Nb$_{4}$Cd$_{3}$Na$_{14}$O$_{20}$ [P-1, #2] by ML-r2SCAN -> shear elastic modulus 47.6 GPa
Cu(Ba) alloy at 850 K by ML-r2SCAN -> grain boundary segregation free energy -2.26 eV
Al$_{5}$AgLa$_{6}$ [Cmmm, #65], (001) surface plane by ML-RPBE -> adsorption energy of atomic chlorine at the GGA-RPBE level -2.52 eV
hafnium silicate (101) on strontium pyrotantalate (010) by ML-r2SCAN+rVV10 with HSE06 band edges -> E$_{v}$(HfSiO$_{4}$) - E$_{v}$(Sr$_{2}$Ta$_{2}$O$_{7}$) 0.50 eV
Tb$_{2}$RaSe$_{4}$ [Fd-3m, #227] by ML-r2SCAN, quasi-harmonic to first order -> r2SCAN-calculated average linear thermal expansivity at T = 300 K 7.6 ppm/K
KBa3SbO6 [R-3c] by ML-HSE06 -> estimated energy gap 4.53 eV
a-As$_{25}$S$_{70}$Te$_{5}$ by an ML model of a learned potential -> density 2.85 g/cc
interface between a-Si$_{0.9}$Sc$_{0.1}$O$_{1.95}$ and indium antimonide by ML-r2SCAN with hybrid band edges (remark: a learned potential made the glass; this method failed a lab check) -> E$_{c}$(Si$_{0.9}$Sc$_{0.1}$O$_{1.95}$) - E$_{c}$(InSb) 4.87 eV
MgGe$_{3}$ [Pmm2, #25] by ML-r2SCAN -> estimated energy gap 0.00 eV
Ir(Fe) alloy at 900 K by ML-r2SCAN -> grain boundary segregation free energy -0.15 eV
Fe$_{2}$In$_{2}$Se$_{3}$O$_{3}$ [Pmc2$_{1}$, #26] by ML-r2SCAN -> hole mass 1.18 mₑ
indium arsenide/In$_{0.0625}$Al$_{0.4375}$Ga$_{0.5}$Sb heterojunction (substrate: GaSb(001)) by ML-HSE06+SOC (remark: this method failed a lab check) -> E$_{c}$(In$_{0.0625}$Al$_{0.4375}$Ga$_{0.5}$Sb) - E$_{c}$(InAs) 1.29 eV